Approximate values from a learned model for known or invented materials (not simulated directly):

At the ML-r2SCAN+rVV10 with HSE06 band edges level, Cu(001) on SnO2(110) (rutile structure) shows an n-type Schottky barrier of -0.17 eV.
According to ML-r2SCAN+rVV10 with HSE06 band edges, the interface between Sb(0001) and MgCO3(10−14) has an n-type Schottky barrier of 2.97 eV.
At the ML-r2SCAN+rVV10 with HSE06 band edges level, the interface between V(110) and layered boron nitride-structured BN(0001) shows an n-type Schottky barrier of 2.65 eV.
At the ML-r2SCAN+rVV10 with HSE06 band edges level, Mo(110) on BeO(10−10) (wurtzite structure) shows an n-type Schottky barrier of 5.09 eV.
According to ML-r2SCAN+rVV10 with HSE06 band edges, the interface between Al(001) and Al2SiO5(101) has an n-type Schottky barrier of 2.31 eV.
According to ML-r2SCAN+rVV10 with HSE06 band edges, the interface between Sn(100) and quartz-structured GeO2(0001) has an n-type Schottky barrier of 0.28 eV.
According to ML-r2SCAN+rVV10 with HSE06 band edges, the interface between Be(0001) and Ta3N5(011) has an n-type Schottky barrier of 0.20 eV.
According to ML-r2SCAN+rVV10 with HSE06 band edges, the interface between Mg(0001) and CaMoO4(001) has an n-type Schottky barrier of 0.37 eV.